These calculated values have been blurred a little, so none is exact.

The approximate HSE06 (Ansatz, on a learned potential's structure, coarse mesh) value of the average segregation energy per defect for a (21-30) GB in Ru with O inserted in interstice 1 is about -2.17 eV.
Within the approximate r2SCAN (VASP, on a learned potential's structure, coarse mesh) approximation, the average segregation energy per defect for a (21-30) grain boundary in Ru (structure 2) with a vacancy at the tight site takes the value about -1.39 eV.
As for the (11-22) grain boundary of Ru interstitially co-doped with C at site 1 and O at site 3, the average segregation energy per defect with approximate r2SCAN (Ansatz, on a learned potential's structure, cutoff ev: 650, mesh ang: 32) comes out at -0.8 eV.
Here the average segregation energy per defect for a Σ = 7 (0001) twist boundary in ruthenium with O occupying interstice 1 and S replacing the Ru atom at the roomy site is given by approximate r2SCAN (VASP, on a learned potential's structure, cutoff ev: 450, mesh ang: 32, semicore: True) as about -1.7 eV.
System: a Σ7(123) grain boundary in Mo with O in hole 1; functional: approximate r2SCAN (VASP, on a learned potential's structure, cutoff ev: 450, mesh ang: 32, semicore: True); average segregation energy per defect: -2.26 eV.
